- Ca6PdCo (P-31c): ML-r²SCAN ν 0.272
- dysprosium zirconium germanide (DyZrGe) (No. 62): ML-r²SCAN ν 0.262
- Al-Pt-Au compound Al3PtAu2 (No. 123): ML-r²SCAN ν 0.386
- Au2Ni4Ga3Zn2Y6 (No. 71): ML-r²SCAN ν 0.332
- Rh2Pt12RuGa5Al10 (No. 123): ML-r²SCAN ν 0.340
- indium iridium selenide (InIrSe) (No. 31): ML-r²SCAN ν 0.282
- Sc-Ni-Pd-Nb compound Sc3Ni2PdNb3 (No. 189): ML-r²SCAN ν 0.347
- lanthanum zinc germanide (LaZnGe3) (No. 107): ML-r²SCAN ν 0.350
- C6H4WN6O8Zn2 (No. 121): ML-r2SCAN+rVV10 ν 0.336
- Ba3N4Sn4 (No. 217): ML-r²SCAN ν 0.272
- yttrium gallium nitride (YGa2N3) (No. 36): ML-r²SCAN ν 0.309
- Ca2Sr2As2O (No. 139): ML-r2SCAN+rVV10 ν 0.200
- cobalt tribromide (No. 2): ML-r2SCAN+U+rVV10 ν 0.262
- copper gold oxide (CuAuO2) (No. 194): ML-r²SCAN ν 0.366
- La2NI3 (No. 72): ML-r²SCAN ν 0.303
- SrCaMg2Ga2 (P-3m1): ML-r²SCAN ν 0.197